{"formula": "a-Si0.66La0.34OxNy (N/(N+O) = 0.19)", "xc": "ML-r2SCAN+rVV10", "remark": "a learned potential made the glass", "mean number of nearest neighbours around a cation": 5.06}
{"formula": "amorphous Si45Zr26Al16B13 oxynitride with 24% N", "xc": "ML-r2SCAN+rVV10", "remark": "a learned potential made the glass", "mean number of nearest neighbours around a cation": 4.41}
{"formula": "a-Al0.48Hf0.26Si0.26OxNy (N/(N+O) = 0.56)", "xc": "ML-r2SCAN+rVV10", "remark": "a learned potential made the glass", "mean number of nearest neighbours around a cation": 4.59}
{"formula": "amorphous Ti69Bi15C9Nb7 oxide", "xc": "ML-r2SCAN+rVV10", "remark": "a learned potential made the glass", "mean number of nearest neighbours around a cation": 5.57}
{"formula": "a-La0.58Zr0.42OxNy (N/(N+O) = 0.42)", "xc": "ML-r2SCAN+rVV10", "remark": "a learned potential made the glass", "mean number of nearest neighbours around a cation": 5.80}
{"formula": "a-Hf0.54Sc0.24Zr0.14Ti0.08O1.88", "xc": "ML-r2SCAN+rVV10", "remark": "a learned potential made the glass", "mean number of nearest neighbours around a cation": 6.29}
{"formula": "amorphous Al96Li4 oxide", "xc": "ML-r2SCAN+rVV10", "remark": "a learned potential made the glass", "mean number of nearest neighbours around a cation": 4.55}
{"formula": "amorphous Al–Ga–Mg–O (31.5 at.% Al, 6.9 at.% Ga, 2 at.% Mg and 59.6 at.% O)", "xc": "ML-r2SCAN+rVV10", "remark": "a learned potential made the glass", "mean number of nearest neighbours around a cation": 4.60}
{"formula": "a-W0.54Al0.46OxNy (N/(N+O) = 0.68)", "xc": "ML-r2SCAN+rVV10", "remark": "a learned potential made the glass", "mean number of nearest neighbours around a cation": 4.72}
{"formula": "amorphous Co42Sr30Nb28 oxide", "xc": "ML-r2SCAN+rVV10", "remark": "a learned potential made the glass", "mean number of nearest neighbours around a cation": 5.62}
{"formula": "amorphous Sn63Ta20Ga17 oxide", "xc": "ML-r2SCAN+rVV10", "remark": "a learned potential made the glass", "mean number of nearest neighbours around a cation": 5.69}
{"formula": "a-Al0.53Si0.3Mg0.17O1.565", "xc": "ML-r2SCAN+rVV10", "remark": "a learned potential made the glass", "mean number of nearest neighbours around a cation": 4.38}